Q: What does ML-DFT-r2SCAN give for Ge1 Os1 S1 (Pmn2$_{1}$)?
A: The static dielectric constant is 25.5.

Q: What does ML-r2SCAN+rVV10 with HSE06 band edges give for an AlAs(111)A/Rb$_{2}$PtS$_{2}$(011) stack?
A: The valence offset (film less substrate) is 0.60 eV.

Q: What does ML-DFT-r2SCAN give for Y3Ni2Ga4 (C2/m)?
A: The bulk modulus is 90 GPa.

Task: estimate the ML model of an optimally tuned hybrid with spin-orbit coupling result for bodieite (Bi$_{2}$(SO$_{4}$)(TeO$_{3}$)$_{2}$).
Answer: predicted band gap 5.40 eV

Task: estimate the ML-r2SCAN+rVV10 with HSE06 band edges result for the Ag(111)–Ta$_{3}$N$_{5}$(110) interface.
Answer: electron barrier 0.31 eV

Q: What does ML-DFT-r2SCAN give for Al3 Er1 O12 Tl4 (R32) (remark: without LO-TO splitting)?
A: The highest zone-center phonon frequency is 692 cm⁻¹.

Task: estimate the ML-DFT-r2SCAN result for a neutral C vacancy ($\mathrm{Vac_{C}}$) in As1 C1 Ti1 V1 (P$\bar{3}$m1) (at the C-rich extreme).
Answer: formation energy 1.85 eV

Q: What does ML-r2SCAN+rVV10 give for 1L MoSSe (S side down) on a Sn(101) electrode?
A: The unrelaxed work of separation is 0.41 J/m².

Q: What does ML-DFT-r2SCAN give for KLi3Be2Cl8 (P21/m) (remark: without LO-TO splitting)?
A: The highest zone-center phonon frequency is 643 cm⁻¹.

Task: estimate the ML-DFT-r2SCAN result for NiFePt6 (P4/mmm).
Answer: plasma frequency 5.59 eV

Q: What does ML-r2SCAN+rVV10 with HSE06 band edges give for monolayer WSi2N4 on TaC(100) (remark: this method failed a lab check)?
A: The electron barrier is 0.39 eV.

Task: estimate the ML-DFT-r2SCAN result for V2O5 (C2/c).
Answer: static dielectric constant 67

Task: estimate the ML-DFT-r2SCAN result for Sr30Ti2In3Ag5 (P1).
Answer: formation energy -0.09 eV per atom

Q: What does ML-DFT-r2SCAN give for a LaSi$_{2}$/GaN(000$\bar{1}$) stack?
A: The interface energy is 0.49 J/m².

Q: What does ML-DFT-r2SCAN give for the (0001) surface of Mn8 Si1 (R$\bar{3}$)?
A: The work function is 4.22 eV.

Q: What does ML-DFT-r2SCAN give for non-crystalline Ta$_{62}$Cu$_{24}$O$_{14}$ (remark: a learned potential made the glass; the modulus is about 15% above a fully relaxed glass's)?
A: The Young's modulus is 146 GPa.

Q: What does ML-DFT-r2SCAN give for LuNiIr (Imma)?
A: The bulk modulus is 187 GPa.

Q: What does ML-DFT-r2SCAN give for I-doped Mo at 450 K?
A: The free energy of segregation to grain boundaries is -1.77 eV.

Q: What does ML-DFT-r2SCAN give for La3Sc3TeIr2 (Cc)?
A: The formation energy is -0.90 eV per atom.

Q: What does ML-DFT-HSE06 give for Ag3 Nb1 Se4 (I$\bar{4}$2m)?
A: The predicted band gap is 1.65 eV.

Q: What does ML-DFT-r2SCAN give for Ca8 Sn2 Zn1 (C2/m)?
A: The formation energy is -0.39 eV per atom.

Task: estimate the ML-r2SCAN+rVV10 result for R-3m RbSmS2(10-14) on P3221 SiO2(10-10) (remark: this method failed a lab check).
Answer: work of separation 1.26 J/m²

Task: estimate the ML-DFT-r2SCAN result for the (01$\bar{1}$8) surface of B2 Fe7 La3 (R$\bar{3}$m).
Answer: surface energy 1.43 J/m²

Task: estimate the ML-r2SCAN+rVV10 result for amorphous C44Si21H21N14 at 2.562 g/cm³ (remark: a learned potential made the glass).
Answer: Young's modulus 217 GPa

Task: estimate the ML-DFT-r2SCAN result for the (31$\bar{1}$) surface of Cd1 F5 Rh1 (C2/c) (from the bulk band edges).
Answer: ionization potential 7.12 eV

Task: estimate the ML-r2SCAN+rVV10 result for the (130) surface of Ba2 Bi1 Mg1 Sb1 (Cmc2$_{1}$).
Answer: surface energy 0.61 J/m²

Task: estimate the ML-DFT-r2SCAN result for Dy1 O7 P2 Rb1 (P2$_{1}$/c).
Answer: hole mass 11.2 m_e

Q: What does ML-DFT-HSE06 give for Eu on Na's site in Rb2Na10MgSb4Se13 (P21/c) (remark: further charges may be stable)?
A: The transition level above valence band (+1/0) is 2.18 eV.

Q: What does ML-DFT-r2SCAN give for SrPt2 (Fd-3m)?
A: The predicted band gap is 0.00 eV.

Q: What does ML-r2SCAN+rVV10 give for Ag$_{2}$SO$_{4}$(011)/InGaP$_{2}$(100) [zincblende (110)] (remark: this method failed a lab check)?
A: The work of separation is 1.10 J/m².

Task: estimate the ML-r2SCAN and HSE06 result for Gd19 In9 O46 Ti2 (I2$_{1}$2$_{1}$2$_{1}$).
Answer: static dielectric constant 14.4

Task: estimate the ML-DFT-r2SCAN result for a-Fe$_{43}$Co$_{37}$Ti$_{20}$ (remark: a learned potential made the glass).
Answer: formation energy -0.02 eV/atom